At the ML-DFT-HSE06 level, Te on P's site in In3AlP4 (P-43m) (remark: further charges may be stable) shows a transition level above valence band (+1/0) of 2.0 eV. According to ML-r2SCAN with hybrid band edges, amorphous Hf0.8Sm0.2O1.9 on Si (remark: a learned potential made the glass; this method failed a lab check; 4f levels left out) has an electron barrier of 1.6 eV.